Estimated by a model fitted to DFT

Interstitial Co next to interstitial Cr in diamond cubic Si in Fd-3m was studied in estimated DFT-HSE06, where its association energy for Co_i⁰ + Cr_i⁺¹ → (Co_i–Cr_i)⁺¹ (positive means attraction) equals 0.58 eV.

Zn on Al's site next to Zr on Al's site in wurtzite AlN in P63mc was studied in surrogate DFT-HSE06, where its association energy for Zn_Al⁰ + Zr_Al⁺¹ → (Zn_Al–Zr_Al)⁺¹ (positive means attraction) equals 0.16 eV.

Zn_i-H_i in wurtzite zinc oxide was studied in ML-DFT-HSE06, where its association energy for neutral defects (positive means attraction) equals -0.23 eV.

Ge_Y-As_Y in cubic yttrium oxide was studied in ML-DFT-HSE06, where its association energy for As_Y⁰ + Ge_Y⁻¹ → (As_Y–Ge_Y)⁻¹ (positive means attraction) equals 0.82 eV.

P on C's site next to vanadium (V, which isn't a vacancy) on C's site in 4H-SiC in P63mc was studied in ML-DFT-HSE06, where its association energy for neutral defects (positive means attraction) equals 0.94 eV.

Within ML-DFT-HSE06, Li_Be-C_O in wurtzite beryllium oxide is found to have an association energy for C_O⁺³ + Li_Be⁻¹ → (C_O–Li_Be)⁺² (positive means attraction) of 3.18 eV.

Sn_Si-Br_N in β-silicon nitride in No. 176 was studied in ML-estimated DFT-HSE06, where its association energy for Br_N⁰ + Sn_Si⁰ → (Br_N–Sn_Si)⁰ (positive means attraction) equals 1.89 eV.

Zn_C-As_C in diamond (carbon) was studied in estimated DFT-HSE06, where its association energy for neutral defects (positive means attraction) equals 5.16 eV.

Within surrogate DFT-HSE06, Fe_i-Fe_i in corundum (alumina) is found to have an association energy for Fe_i⁺¹ + Fe_i⁺¹ → (Fe_i–Fe_i)⁺² (positive means attraction) of 0.14 eV.

P_In-Ba_In in zinc blende indium phosphide was studied in ML-predicted DFT-HSE06, where its association energy for neutral defects (positive means attraction) equals 1.64 eV.

Zr_Ga-Si_As in cubic gallium arsenide was studied in ML-predicted DFT-HSE06, where its association energy for Si_As⁻¹ + Zr_Ga⁺¹ → (Si_As–Zr_Ga)⁰ (positive means attraction) equals 0.4 eV.

Mn_i-Hf_O in HfO2 (hafnium oxide) in No. 29 was studied in ML-DFT-HSE06, where its association energy for Fermi level in the middle of the gap (positive means attraction) equals 0.63 eV.

C_i-Be_i in bixbyite indium oxide in No. 206 was studied in estimated DFT-HSE06, where its association energy for Be_i⁺² + C_i⁺⁴ → (Be_i–C_i)⁺⁶ (positive means attraction) equals -2.18 eV.

Within ML-predicted DFT-HSE06, V_O-I_O in α-tin monoxide in No. 129 is found to have an association energy for Fermi level at the conduction band minimum (positive means attraction) of 0.64 eV.

Within ML-predicted DFT-HSE06, In_La-F_O in A-lanthanum oxide is found to have an association energy for F_O⁺¹ + In_La⁰ → (F_O–In_La)⁺¹ (positive means attraction) of 0.22 eV.

O_i-B_Zr in m-zirconia was studied in estimated DFT-HSE06, where its association energy for B_Zr⁻¹ + O_i⁻² → (B_Zr–O_i)⁻³ (positive means attraction) equals 0.41 eV.

Within ML-predicted DFT-HSE06, As on O's site next to Re on Ti's site in tetragonal SrTiO3 in I4/mcm is found to have an association energy for As_O⁺¹ + Re_Ti⁺³ → (As_O–Re_Ti)⁺⁴ (positive means attraction) of 0.29 eV.

Interstitial N next to interstitial O in HfZrO4 in Pc (an ordered alloy) was studied in estimated DFT-HSE06, where its association energy for Fermi level at the host's own trapped hole's level (positive means attraction) equals -1.1 eV.

Be_i-As_Sb in cubic gallium antimonide was studied in ML-DFT-HSE06, where its association energy for As_Sb⁰ + Be_i⁰ → (As_Sb–Be_i)⁰ (positive means attraction) equals 0.35 eV.

Cu_i-Ba_Sc in cubic scandium oxide was studied in ML-DFT-HSE06, where its association energy for Ba_Sc⁻¹ + Cu_i⁻¹ → (Ba_Sc–Cu_i)⁻² (positive means attraction) equals 0.12 eV.

Sr_B-Si_N in hexagonal boron nitride was studied in estimated DFT-HSE06, where its association energy for neutral defects (positive means attraction) equals 3.57 eV.

Ca_Zn-Ba_In in InGaZnO4 (IGZO) in No. 10 (ordered arrangement of the alloy atoms) was studied in ML-estimated DFT-HSE06, where its association energy for Ba_In⁺¹ + Ca_Zn⁰ → (Ba_In–Ca_Zn)⁺¹ (positive means attraction) equals 0.16 eV.

Within ML-DFT-HSE06, In on Ge's site next to Te on Ge's site in diamond-cubic Ge in Fd-3m is found to have an association energy for neutral defects (positive means attraction) of 1.63 eV.

V_Ga-La_Ga in zinc blende gallium phosphide was studied in estimated DFT-HSE06, where its association energy for La_Ga⁰ + V_Ga⁻³ → (La_Ga–V_Ga)⁻³ (positive means attraction) equals 0.55 eV.

Within ML-estimated DFT-HSE06, O on F's site next to Sb on Ca's site in CaF2 in Fm-3m is found to have an association energy for O_F⁰ + Sb_Ca⁺¹ → (O_F–Sb_Ca)⁺¹ (positive means attraction) of 0.51 eV.

Within estimated DFT-HSE06, F_S-Br_S in 2H-molybdenum disulfide is found to have an association energy for Br_S⁺¹ + F_S⁻¹ → (Br_S–F_S)⁰ (positive means attraction) of 0.69 eV.

Na_i-F_O in ZrSiO4 (zirconium silicate) in No. 141 was studied in ML-estimated DFT-HSE06, where its association energy for F_O⁺¹ + Na_i⁺¹ → (F_O–Na_i)⁺² (positive means attraction) equals -0.28 eV.

Within ML-DFT-HSE06, Zn_W-P_S in 2H-tungsten disulfide in No. 194 is found to have an association energy for P_S⁻¹ + Zn_W⁻¹ → (P_S–Zn_W)⁻² (positive means attraction) of -0.07 eV.

Within ML-estimated DFT-HSE06, K_B-C_As in zinc blende boron arsenide is found to have an association energy for Fermi level in the middle of the gap (positive means attraction) of 1.35 eV.

As on Si's site next to interstitial Cr in α-quartz SiO2 in P3221 was studied in ML-predicted DFT-HSE06, where its association energy for As_Si⁺¹ + Cr_i⁺² → (As_Si–Cr_i)⁺³ (positive means attraction) equals -2.12 eV.

Li on Mg's site next to Sr on Mg's site in MgO in Fm-3m was studied in ML-predicted DFT-HSE06, where its association energy for Li_Mg⁰ + Sr_Mg⁺¹ → (Li_Mg–Sr_Mg)⁺¹ (positive means attraction) equals 0.89 eV.

Within ML-estimated DFT-HSE06, Cu_i-Cu_i in β-gallium oxide in No. 12 is found to have an association energy for Cu_i⁻¹ + Cu_i⁺¹ → (Cu_i–Cu_i)⁰ (positive means attraction) of 1.15 eV.